compound  theory  remark  dielectric constant κ (static)
amorphous germanium-tellurium-selenium (43 at.% Ge, 16 at.% Te and 41 at.% Se)  ML-r²SCAN  a learned potential made the glass  18.4
a-Hf₁₈.₃Ba₁₁.₉Ca₅.₂La₄.₄O₆₀.₂  ML-r²SCAN  a learned potential made the glass  16.5
a-(Zr₀.₅₄Ti₀.₄₆)O₂  ML-r²SCAN  a learned potential made the glass  26.4
amorphous (HfO₂)₀.₆₉₃(La₂O₃)₀.₂₂₂(Ta₂O₅)₀.₀₈₅  ML-r²SCAN  a learned potential made the glass  21.3
amorphous Sc54Hf40Ir6 oxynitride with 50% N  ML-r²SCAN  a learned potential made the glass  24.7
a-(B₀.₅Al₀.₅)₂O₃  ML-r²SCAN  a learned potential made the glass  5.85
a-Y₂₀.₆Zr₁₀.₅Al₃.₇Hf₂.₆O₆₂.₆  ML-r²SCAN  a learned potential made the glass  19.4
a-Zr₂₆.₅Ba₅.₄Al₃.₉O₆₄.₂  ML-r²SCAN  a learned potential made the glass  19.8
a-Zr₁₉.₆Sr₁₆.₅Ta₂.₃O₆₁.₅  ML-r²SCAN  a learned potential made the glass  17.5
amorphous indium-germanium-tellurium-sulfur (19 at.% In, 36 at.% Ge, 19 at.% Te and 26 at.% S)  ML-r²SCAN  a learned potential made the glass  28.2
a-(Ta₀.₆₁P₀.₃₉)₂O₅  ML-r²SCAN  a learned potential made the glass  12.3
amorphous germanium-selenium-sulfur (25 at.% Ge, 38 at.% Se and 37 at.% S)  ML-r²SCAN  a learned potential made the glass  6.37
amorphous Cu64Mg36 oxide  ML-r²SCAN  a learned potential made the glass  12.1
a-B₂₂Si₁₈.₇O₃₆.₇N₂₂.₅  ML-r²SCAN  a learned potential made the glass  4.54
a-Al₁₄.₇Zr₁₁.₁Hf₁₀O₆₄.₂  ML-r²SCAN  a learned potential made the glass  16.4
amorphous Ge17Te74S9  ML-r²SCAN  a learned potential made the glass  27.1
amorphous La47Ti40Sc13 oxide  ML-r²SCAN  a learned potential made the glass  23.8
a-Ta₁₈.₅Zr₇.₆Hf₄.₂O₆₉.₇  ML-r²SCAN  a learned potential made the glass  19.7
amorphous Sn83Si17 oxide  ML-r²SCAN  a learned potential made the glass  12.9
amorphous Zr35La35Ti30 oxide  ML-r²SCAN  a learned potential made the glass  24.5
amorphous Si58Al42 oxynitride with 44% N  ML-r²SCAN  a learned potential made the glass  7.8
a-In₃₂.₆Hf₆.₂O₆₁.₂  ML-r²SCAN  a learned potential made the glass  17.1
amorphous (HfO₂)₀.₇₅₉(MgO)₀.₂₁₅(La₂O₃)₀.₀₂₆  ML-r²SCAN  a learned potential made the glass  18.4
amorphous As41Zn5Se54  ML-r²SCAN  a learned potential made the glass  12.0
a-Sr₁₆.₁Ta₁₂.₈Ti₇.₇O₆₃.₄  ML-r²SCAN  a learned potential made the glass  15.8
amorphous germanium-antimony (83 at.% Ge and 17 at.% Sb)  ML-r²SCAN  a learned potential made the glass  26.7
a-Al₁₉.₁Zr₁₆.₃Ti₅.₃O₃₄.₄N₂₄.₉  ML-r²SCAN  a learned potential made the glass  19.5
a-Al₄₄.₁Y₁.₄O₂₇.₃N₂₇.₃  ML-r²SCAN  a learned potential made the glass  9.8
a-Nb₁₇.₉Zr₁₂.₄O₆₉.₇  ML-r²SCAN  a learned potential made the glass  23.3
a-Hf₂₃.₅Mg₁₁.₉Ge₁.₉O₆₂.₇  ML-r²SCAN  a learned potential made the glass  16.4
amorphous indium-germanium-sulfur (13 at.% In, 33 at.% Ge and 54 at.% S)  ML-r²SCAN  a learned potential made the glass  18.8
a-Al₂₁.₄Ge₁₂.₉Ti₂.₆O₆₃.₁  ML-r²SCAN  a learned potential made the glass  9.2